Estimated by a model fitted to DFT

estimated r2SCAN+rVV10 gives a film of In(101) [I4/mmm] on Co2AlSi2(0001) [P-3m1] a work of separation per unit area of 1.5 J/m^2. estimated r2SCAN+rVV10 gives a film of Te(10-10) [P3121] on Ca2PI(10-14) [R-3m] a work of separation per unit area of 0.6 J/m^2. estimated r2SCAN+rVV10 predicts that a film of CoSi(110) [P213] on ThSe2(101) [Pnma] (remark: this method failed a lab check: work of separation) has a work of separation per unit area of 0.9 J/m^2. estimated r2SCAN+rVV10 gives a film of TiAl3(101) [I4/mmm] on SrBr2(100) [P4/n] (remark: this method failed a lab check: work of separation) a work of separation per unit area of 0.6 J/m^2. estimated r2SCAN+rVV10 gives Pm-3m ErMg(110) on Fm-3m CaF2(111) (remark: this method failed a lab check: work of separation) a work of separation per unit area of 0.6 J/m^2. estimated r2SCAN+rVV10 predicts that P63/mmc Nb2GaC(0001) on P63/mcm Hf5Al3N(10-10) has a work of separation per unit area of 4.4 J/m^2. estimated r2SCAN+rVV10 gives a film of Mo3Si(111) [Pm-3n] on Pb(111) [Fm-3m] a work of separation per unit area of 2.6 J/m^2. estimated r2SCAN+rVV10 predicts that a NiAl(110) coating on LiNbO3(11−20) (remark: this method failed a lab check: a work of adhesion's change between two substrates) has an interface separation energy of 0.9 J/m^2. estimated r2SCAN+rVV10 gives a film of Be(10-10) [P63/mmc] on Mo3Al2C(100) [P4132] a work of separation per unit area of 3.7 J/m^2. estimated r2SCAN+rVV10 gives a Hf(0001) coating on α-cristobalite-structured SiO2(101) (remark: this method failed a lab check: a work of adhesion's change between two substrates) an interface separation energy of 1.3 J/m^2. estimated r2SCAN+rVV10 predicts that a Sr(111) coating on WSi2(101) (remark: this method has passed no lab check, and failed one on pairs that react) has an interface separation energy of 2.2 J/m^2. estimated r2SCAN+rVV10 predicts that a film of Cr5B3(001) [I4/mcm] on GeSe(001) [Pnma] (remark: this method failed a lab check: work of separation) has a work of separation per unit area of 3.6 J/m^2. estimated r2SCAN+rVV10 gives a film of Ba3P4(110) [Fdd2] on AgAlSe2(101) [I-42d] a work of separation per unit area of 0.9 J/m^2. estimated r2SCAN+rVV10 predicts that a CuAu(101) coating on C-terminated Ti3AlC(111) (remark: this method has passed no lab check, and failed one on pairs that react) has an interface separation energy of 3 J/m^2. estimated r2SCAN+rVV10 predicts that a film of AlTi4N3(0001) [P63/mmc] on BeTe(111)B [F-43m] (remark: this method failed a lab check: work of separation) has a work of separation per unit area of 2.4 J/m^2. estimated r2SCAN+rVV10 predicts that a film of Ni3N(11-21) [P6322] on HfO2(100) [P42/nmc] (remark: this method failed a lab check: work of separation) has a work of separation per unit area of 1.6 J/m^2. estimated r2SCAN+rVV10 predicts that a film of C(0001) [P63/mmc] on YCu5(10-10) [P6/mmm] has a work of separation per unit area of 1.1 J/m^2. estimated r2SCAN+rVV10 predicts that a film of SrPd5(10-10) [P6/mmm] on YOF(0001) [R-3m] (remark: this method failed a lab check: work of separation) has a work of separation per unit area of 0.6 J/m^2. estimated r2SCAN+rVV10 gives Fm-3m Co(100) on Fm-3m Cs2TeBr6(100) (remark: this method failed a lab check: work of separation) a work of separation per unit area of 0.4 J/m^2. estimated r2SCAN+rVV10 gives a film of ErMg(110) [Pm-3m] on Co2Si(100) [Pnma] a work of separation per unit area of 3.9 J/m^2. estimated r2SCAN+rVV10 gives a film of SiO2(10-11) [P3221] on SrMg2Sb2(0001) [P-3m1] a work of separation per unit area of 1.8 J/m^2. estimated r2SCAN+rVV10 predicts that an Ir(001) coating on Nb2O5(110) (remark: this method failed a lab check: a work of adhesion's change between two substrates) has an interface separation energy of 1.4 J/m^2. estimated r2SCAN+rVV10 gives a film of La2O2Te(103) [I4/mmm] on CsAu(110) [Pm-3m] a work of separation per unit area of 0.6 J/m^2. estimated r2SCAN+rVV10 gives a film of NbAu2(10-10) [P6/mmm] on Ba3SnO(100) [Pm-3m] a work of separation per unit area of 2 J/m^2. estimated r2SCAN+rVV10 gives P6/mmm MgB2(0001) on Fd-3m YRh2(110) a work of separation per unit area of 4.6 J/m^2. estimated r2SCAN+rVV10 gives a film of HfC(100) [Fm-3m] on NiS(11-20) [R3m] a work of separation per unit area of 1.9 J/m^2. estimated r2SCAN+rVV10 gives P-3m1 HfTe2(0001) on F-43m CuBr(110) (remark: this method failed a lab check: work of separation) a work of separation per unit area of 0.2 J/m^2. estimated r2SCAN+rVV10 gives a film of Ti6Ge5(110) [Ibam] on Ti5Al2C3(0001) [R-3m] a work of separation per unit area of 4.1 J/m^2. estimated r2SCAN+rVV10 predicts that Hf(0001) on LaAlO3(11−20) (rhombohedral perovskite structure) (remark: this method failed a lab check: a work of adhesion's change between two substrates) has an interface separation energy of 2.3 J/m^2. estimated r2SCAN+rVV10 predicts that a film of As2O5(100) [P212121] on CsPbBr3(100) [Pm-3m] has a work of separation per unit area of 0.9 J/m^2. estimated r2SCAN+rVV10 gives a film of La(0001) [P63/mmc] on Nb3Au(111) [Pm-3n] a work of separation per unit area of 3 J/m^2. estimated r2SCAN+rVV10 gives a film of BaMoO3(110) [Pm-3m] on InGaO3(0001) [P63/mmc] (remark: this method failed a lab check: work of separation) a work of separation per unit area of 2.1 J/m^2.